{"formula": "NiSb(101̄0) [P6₃/mmc]/MoO₃(100) [Pnma] interface", "xc": "ML-r²SCAN+rVV10", "potential step due to the interface dipole [eV]": -1.85}
{"formula": "ZnTe(110) [F4̄3m]/LaCuOSe(102) [P4/nmm] interface", "xc": "ML-r²SCAN+rVV10", "potential step due to the interface dipole [eV]": 0.70}
{"formula": "BaPd(010) [Cmcm]/AgAlTe₂(101) [I4̄2d] interface", "xc": "ML-r²SCAN+rVV10", "potential step due to the interface dipole [eV]": -2.10}
{"formula": "YSi₂(101̄0) [P6/mmm]/Ga₂O₃(100) [C2/m] interface", "xc": "ML-r²SCAN+rVV10", "potential step due to the interface dipole [eV]": 0.31}
{"formula": "AlSb(110) [F4̄3m]/SrO₂(001) [I4/mmm] interface", "xc": "ML-r²SCAN+rVV10", "potential step due to the interface dipole [eV]": 0.87}
{"formula": "NdPO₄(001) [P2₁/c]/BN(0001) [P6₃/mmc] interface", "xc": "ML-r²SCAN+rVV10", "potential step due to the interface dipole [eV]": 0.24}
{"formula": "TaRuSb(110) [F4̄3m]/BaSnO₃(110) [Pm3̄m] interface, lattice match 4", "xc": "ML-r²SCAN+rVV10", "potential step due to the interface dipole [eV]": 0.07}
{"formula": "InP(110) [F4̄3m]/ZnS(110) [F4̄3m] interface", "xc": "ML-r²SCAN+rVV10", "potential step due to the interface dipole [eV]": -0.25}
{"formula": "CdAs₂O₆(101̄2) [P3̄1m]/Sr₂In₂O₅(100) [Ima2] interface", "xc": "ML-r²SCAN+rVV10", "potential step due to the interface dipole [eV]": 0.71}
{"formula": "RuO₂(110) [P4₂/mnm]/Sb₂S₃(100) [Pnma] interface", "xc": "ML-r²SCAN+rVV10", "potential step due to the interface dipole [eV]": 0.43}
{"formula": "MgCN₂(011̄2) [R3̄m]/LiCl(100) [Fm3̄m] interface", "xc": "ML-r²SCAN+rVV10", "potential step due to the interface dipole [eV]": -0.41}
{"formula": "Cu₃Au(100) [Pm3̄m]/Bi₂OS₂(001) [P4/nmm] interface", "xc": "ML-r²SCAN+rVV10", "potential step due to the interface dipole [eV]": 0.39}
{"formula": "BaAg₅(0001) [P6/mmm]/TeO₂(101) [P4₁2₁2] interface", "xc": "ML-r²SCAN+rVV10", "potential step due to the interface dipole [eV]": -0.73}
{"formula": "BaSe(100) [Fm3̄m]/Ba₂ZnO₃(010) [C2/c] interface", "xc": "ML-r²SCAN+rVV10", "potential step due to the interface dipole [eV]": 1.48}
{"formula": "Na₂Se(110) [Fm3̄m]/InSe(0001) [P6̄m2] interface", "xc": "ML-r²SCAN+rVV10", "potential step due to the interface dipole [eV]": -0.20}
{"formula": "Ga₂O₃(0001) [R3̄c]/Sr₂TiO₄(001) [I4/mmm] interface", "xc": "ML-r²SCAN+rVV10", "potential step due to the interface dipole [eV]": 2.21}